These calculated values have been blurred a little, so none is exact

compound, symmetry, case, theory, remark, E_bind for neutral pair from neutral constituents (> 0 is attractive) [eV]
monoclinic HfO2, P21/c, Ba on Hf's site next to Sr on Hf's site, approximate HSE06 hybrid DFT, the host may rearrange around Ba_Hf–Sr_Hf(0); the host may rearrange around Ba_Hf(0); the host may rearrange around Sr_Hf(0), 1.97